# Approximate values from a learned model for real and hypothetical materials (not first-principles results)

crystal  space group  functional  remark  result
interface of AlSb with AlAs₀.₃₁₂₅P₀.₃₇₅Sb₀.₃₁₂₅ on a (001) GaSb substrate  -  ML-HSE06 + SOC  -  predicted first layer's gap 1.46 eV
CuAu (101)/polar orthorhombic hafnia-type ZrO₂ (110)  -  ML-r²SCAN+rVV10  this method failed a lab check  contact angle 99 degrees
GeRhPt  Imm2  ML-r2SCAN  -  least unscreened plasma energy over polarisations 3.58 eV
LaMoO3  Pm-3m  ML-r²SCAN+U+rVV10  -  predicted least direct gap 2.44 eV